A fitted model's guesses for known or invented materials (not calculations)

[ML-r2SCAN+U and HSE06] C4H14O8P2Zn [C2/c]: static ε_r = 4.3
[ML-r2SCAN+U and HSE06] yttrium bismuth nickel oxide YBi2NiO6 [R3]: static ε_r = 29
[ML-DFT (r2SCAN)] Ba2WO5 [Pna21]: static ε_r = 23
[ML-DFT (r2SCAN)] MgHfEu2SiO7 [P-421m]: static ε_r = 16
[ML-DFT (r2SCAN)] cesium calcium antimonide CsCaSb [P4/nmm]: static ε_r = 11
[ML-r2SCAN and HSE06] VTaRa2Ba2Cl10 [P-4n2]: static ε_r = 8
[ML-DFT (r2SCAN)] Fr2MgFeC6N6 [Fm-3m]: static ε_r = 7
[ML-r2SCAN+U and HSE06] strontium calcium fluoride SrCaF4 [I4/mcm]: static ε_r = 8
[ML-hybrid DFT (HSE06)] cesium platinide [Pnma]: static ε_r = 13
[ML-PBE0] zinc oxysulfate [P21/m]: static ε_r = 8
[ML-DFT (r2SCAN)] K3GaSe8C [P3]: static ε_r = 8
[ML-DFT (r2SCAN)] barium platinum oxide BaPt4O9 [P321]: static ε_r = 11
[ML-DFT (r2SCAN)] calcium manganese fluoride CaMnF4 [I41/a]: static ε_r = 13
[ML-r2SCANh] potassium metagallate [R-3m]: static ε_r = 11
[ML-DFT (r2SCAN)] CaB8O15H4 [P21]: static ε_r = 5.5
[ML-DFT (r2SCAN)] RbZn2HP2O8 [P-1]: static ε_r = 5.6
[ML-DFT (r2SCAN)] calcium tungstate [Pbcn]: static ε_r = 12
[ML-DFT (r2SCAN)] Ag2BaGeSe2S2 [C2]: static ε_r = 12
[ML-r2SCAN and r2SCAN+rVV10] Ta2Te3AsO6 [Cc]: static ε_r = 23
[ML-r2SCAN and HSE06] InCuSiS4 [Cmcm]: static ε_r = 10
[ML-DFT (r2SCAN)] Si5O4N4 [Pca21]: static ε_r = 5.6
[ML-DFT (r2SCAN)] ScMoN3 [C2/m]: static ε_r = 27
[ML-DFT (r2SCAN)] magnesium cadmium oxide Mg2CdO3 [R3m]: static ε_r = 8
[ML-r2SCAN+U and HSE06] Al2MnTeO8 [Cmmm]: static ε_r = 13
[ML-r2SCAN and r2SCAN+rVV10] zinc beryllium telluride ZnBeTe2 [Pmn21]: static ε_r = 9
[ML-DFT (r2SCAN)] Ca2BP2F [Pnma]: static ε_r = 12
[ML-DFT (r2SCAN)] lithium europium tantalum fluoride LiEu2TaF12 [R-3]: static ε_r = 9
[ML-r2SCAN and r2SCAN+rVV10] Sn2Ga2O5 [P-3m1]: static ε_r = 14
[ML-r2SCAN and HSE06] CuV8Ba2H2O19 [Cm]: static ε_r = 16
[ML-r2SCAN+U and HSE06] AlMoO4 [Cmmm]: static ε_r = 37
[ML-r2SCAN+U and HSE06] aluminum vanadium iron oxide AlVFeO6 [P42nm]: static ε_r = 41
[ML-r2SCAN+U, with HSE06's ε∞] cobalt gadolinium oxide Co4Gd6O13 [I-42m]: static ε_r = 22